Estimates, from a fitted model

# ML-estimated band gap [eV]; ML-estimated bulk modulus [GPa]; ML-estimated dielectric constant ε_∞; ML-estimated ΔH_f [eV/atom]; ML-estimated average volume per atom [Å³]
BaSi0.02HgGe0.98Se4 = 2.46 29.9 6.3 -0.94 30
Er$_{0.91}$Ca$_{0.09}$MnO$_3$ = 1.37 178 5.2 -3.04 11.5
CaP$_2$S$_6$ = 3.15 26.8 4.7 -0.80 23
KLaSi$_{0.4}$Ge$_{0.6}$S$_4$ = 3.52 28.1 4.8 -1.58 26
Eu$_4$Ge$_3$Te$_6$O$_6$ = 0.98 51 7.9 -1.83 22
Na$_2$MnSb$_2$Se$_6$ = 1.30 24.7 8 -0.62 27
CsTb$_3$Zn$_2$W$_2$O$_{13}$ = 3.55 123 4.1 -2.81 13.5
Cu$_2$O$_{0.25}$Se$_{0.75}$ = 1.55 82 10 -0.26 15.5
Na3Ta2Ge0.01Si0.99S11 = 2.24 23.3 5.0 -1.01 23
HgSc2S2.62Te1.38 = 1.08 55 8 -1.41 25
TmSi2BrO5 = 6.39 73 3.0 -3.20 14.7
Rb$_2$Sn(SiSe$_3$)$_2$ = 2.12 17.1 5.2 -0.88 30
KAl$_{0.56}$Fe$_{1.44}$Br$_7$ = 2.10 12.4 3.6 -1.11 32
Tl$_2$Sn$_3$(SbSe$_5$)$_2$ = 1.09 24.9 11 -0.37 28
Sr0.85Ba0.15Mg2H8Os = 2.62 52 4.2 -0.42 10.6
Cs$_{2.7}$Tl$_{0.3}$VSe$_4$ = 1.63 15.8 4.5 -1.16 37
FeSiH$_4$Se$_5$ = 2.28 22.6 5.0 -0.34 18.7
Cs$_2$Ti$_3$ZnS$_8$ = 1.38 29.9 5.7 -1.48 25
AsGeNa = 0.89 38.1 10 -0.35 24
ZnS$_{0.8}$O$_{0.2}$ = 3.09 86 5.0 -1.15 18.1
MgSr$_2$Sb$_2$ = 1.20 34.7 8 -1.03 33
YPSe$_2$O$_8$ (Aem2) = 5.40 58 3.5 -2.10 13.5
RbTbTa$_2$O$_7$ = 3.89 97 3.9 -3.19 14.7
Er$_2$(WO$_4$)$_3$ = 3.91 73 3.8 -2.75 14.3